Values estimated by a neural network for materials that may not exist.

TiAl4O8 [C2/m] by ML-DFT (r2SCAN) -> ε(0) 18.7
lithium oxychloride [P6_3/mmc], O self-interstitial (O(i)) by ML-r2SCAN with HSE06 band edges (remark: further charges may be stable) -> (0/+) thermodynamic transition level above the valence band edge 0.86 eV
Hg2Be9Te9 [P3m1] by ML-HSEsol (remark: without LO-TO splitting) -> highest-frequency Γ mode without LO–TO splitting 616 cm-1
Ra15H14Br2N2O3 [P-1] by ML-r2SCAN+rVV10 -> CBM effective mass 0.94 m_0
MnInNa2S4 [I-4] by ML-DFT (r2SCAN) -> ε(0) 8.9
Ga2PdLi3 [P4/mmm] by ML-DFT (r2SCAN) -> plasma energy ħω_p 7.33 eV
C16H13N3O4 [P-1] by ML-DFT (r2SCAN) -> optical dielectric constant 3.17
(001)-oriented NbEu2CaO6 surface [P2_1/c] by ML-DFT (r2SCAN) -> adsorption energy E_ads of H at the r2SCAN level -0.54 eV
Bi2AlSbO7 [Imma] by ML-HSE06, on the structure from r2SCAN -> optical dielectric constant 5.01
RuLaGe [I4/mmm] by ML-DFT-PBEsol -> bulk modulus 73 GPa
In3Te2H3SeO15 [Cc] by ML-r2SCAN+U -> estimated electronic band gap 2.69 eV
La12PuSc2S15 [I4/m] by ML-r2SCAN+rVV10 -> plasma energy ħω_p 3.02 eV
MgF2(101)/CuAu(101) interface by ML-r2SCAN+rVV10 with HSE06 band edges -> φBn 3.60 eV
UPCl10 [P-1] by ML-hybrid DFT (HSE06) -> estimated electronic band gap 3.28 eV
non-crystalline Si0.71Zr0.18Ca0.11O1.67N0.15 by ML-DFT (r2SCAN) (remark: a learned potential made the glass) -> zero-frequency dielectric constant 7.25
Mg30CuBaO32 [P4/mmm] by ML-hybrid DFT (HSE06) -> estimated electronic band gap 3.42 eV
Rh2Sb/diamond(111) contact by ML-r2SCAN with HSE06 band edges (remark: this method failed a lab check) -> φBn 4.19 eV
Nb3Ir on amorphous HfO2 by ML-DFT (r2SCAN) (remark: a learned potential made the glass) -> unrelaxed Wad 3.10 J/m²
Bi6PtRh [C2/m] by ML-DFT (r2SCAN) -> plasma energy ħω_p 2.71 eV
Ge2Si5As [P-3m1], Si on Ge's site by ML-r2SCAN with HSE06 band edges (remark: further charges may be stable) -> (−/0) thermodynamic transition level above the valence band edge 1.06 eV
amorphous Al49Si46Ta5 oxide by an ML model of a learned potential -> volumetric mass density 2.77 g/cm^3
Eu3ScH4C3Br9N2 [P1], H vacancy by ML-r2SCAN+rVV10 with HSE06 band edges (remark: further charges may be stable) -> (0/+) thermodynamic transition level above the valence band edge 0.46 eV
LaSbSiS6 [P-6c2] by ML-HSEsol -> ΔEf -0.90 eV/atom
Sr4N2Se [Fd-3m], paired N-on-Se and Se-on-N antisites, charge: 0 by ML-r2SCAN+rVV10 -> formation energy of a close antisite pair 2.05 eV